# A fitted model's guesses for known or invented materials (not first-principles results)

Compound  Space group  Theory  r2SCAN-calculated ε_inf
Ba7SbCl2O2F13  P2  ML-DFT (r2SCAN)  2.49